Compound, Symmetry, System, Method, Result
Ga3RhCo4, I4/mmm, (114) surface, ML-RPBE, RPBE adsorption energy of H -0.48 eV
CrNi9Pt2(113) surface, No. 123, -, an ML model of the study of adsorption in HSE06 (starting from r²SCAN's structures), OH adsorption energy (HSE06) -0.57 eV
HfBeB, P-6m2, (10-11) surface, ML-RPBE, RPBE adsorption energy of H -1.02 eV
NiCd2S4, Fd-3m, (100) surface, "ML-BEEF-vdW, on RPBE's structures", E_ads of OOH (BEEF-vdW) 4.16 eV
Sr2Rh4BiSb3(112) surface, No. 115, -, ML-RPBE, RPBE adsorption energy of O 0.40 eV
Mg2ZrCo9(10-14) surface, No. 166, -, ML-RPBE, RPBE adsorption energy of O -1.43 eV
NaGd4S5(103) surface, No. 71, -, an ML model of the study of adsorption in HSE06+D4 (starting from r²SCAN's structures), adsorption energy ΔE_H calculated with HSE06+D4 -0.04 eV
LuMnAl2Ni2Bi(101) surface, No. 62, -, ML-r²SCAN, adsorption energy E_ads of F at the r2SCAN level -2.36 eV
Ra6Mo5O20(AsO4), P-1, (001) surface, an ML model of the study of adsorption in HSE06 (starting from r²SCAN's structures), H2O adsorption energy (HSE06) -0.84 eV
IrFeB(0001) surface, No. 156, -, ML-RPBE, RPBE adsorption energy of C 2.34 eV
BaMgO3, C2/m, (100) surface, ML-r²SCAN, adsorption energy E_ads of S at the r2SCAN level 0.17 eV
MgTiO3(100) surface, No. 2, -, ML-RPBE, energy of adsorption of CO (GGA-RPBE) -0.13 eV
Pd3Te2(10-14) surface, No. 155, -, an ML model of the study of adsorption in HSE06+D4 (starting from r²SCAN's structures), ΔE_ads(COOH) at the HSE06-D4 level -0.46 eV
BaYCuO3(130) surface, No. 63, -, an ML model of the study of adsorption in HSE06+D4 (starting from r²SCAN's structures), ΔE_ads(CO) at the HSE06-D4 level -0.86 eV
Heusler MgNi2Sn(111) surface, -, -, an ML model of the study of adsorption in HSE06+D4 (starting from r²SCAN+rVV10's structures), adsorption energy ΔE_S calculated with HSE06+D4 -2.25 eV
HgIn2SnP4, I-42m, (001) surface, an ML model of the study of adsorption in HSE06+D4 (starting from r²SCAN's structures), adsorption energy ΔE_O calculated with HSE06+D4 0.63 eV
Mg3Ni2Pd2Pt2, P21/m, (012) surface, an ML model of the study of adsorption in HSE06 (starting from r²SCAN+rVV10's structures), hybrid-DFT (HSE06) adsorption energy for *H -0.81 eV
TiNCl6(110) surface, No. 43, -, ML-RPBE, energy of adsorption of OH (GGA-RPBE) 1.37 eV
Ta15Mn2Si3(112) surface, No. 123, -, ML-RPBE, RPBE adsorption energy of O -2.53 eV
HfSiC2(10-14) surface, No. 166, -, an ML model of the study of adsorption in HSE06+D4 (starting from r²SCAN's structures), ΔE_ads(OH) at the HSE06-D4 level -0.57 eV
Au6AlGe2(20-1) surface, No. 12, -, ML-RPBE, energy of adsorption of CO (GGA-RPBE) -0.14 eV
NdAgAs2(001) surface, No. 129, -, ML-r²SCAN, H2O adsorption energy using the regularized-restored SCAN (r²SCAN) functional -0.75 eV
Ge7P3Pd2W3(01-18) surface, No. 160, -, an ML model of the study of adsorption in HSE06 (starting from r²SCAN's structures), hybrid-DFT (HSE06) adsorption energy for *O -0.30 eV
NiAsO4(001) surface, No. 12, -, an ML model of the study of adsorption in HSE06+D4 (starting from r²SCAN's structures), ΔE_ads(OH) at the HSE06-D4 level 1.81 eV
La6ZnN2(110) surface, No. 139, -, an ML model of the study of adsorption in HSE06 (starting from r²SCAN's structures), hybrid-DFT (HSE06) adsorption energy for *C 1.87 eV
ErInSiMo2(131) surface, No. 65, -, an ML model of the study of adsorption in HSE06+D4 (starting from r²SCAN's structures), adsorption energy ΔE_Cl calculated with HSE06+D4 -2.56 eV
YMg2Sn3, Cmmm, (221) surface, ML-r²SCAN, adsorption energy E_ads of O at the r2SCAN level -1.51 eV
MoZn2(130) surface, No. 63, -, ML-RPBE, RPBE adsorption energy of H -0.54 eV
NiTa(10-10) surface, No. 194, -, ML-RPBE, energy of adsorption of OH (GGA-RPBE) -1.53 eV
Ta2Ru2In(0001) surface, No. 194, -, ML-RPBE, RPBE adsorption energy of N -1.01 eV
γ-B(011) surface, -, -, an ML model of the study of adsorption in HSE06+D4 (starting from r²SCAN's structures), adsorption energy ΔE_O calculated with HSE06+D4 -2.46 eV
U3NiRu2Al3, P-62m, (11-20) surface, an ML model of the study of adsorption in HSE06+D4 (starting from r²SCAN's structures), ΔE_ads(CO) at the HSE06-D4 level -2.21 eV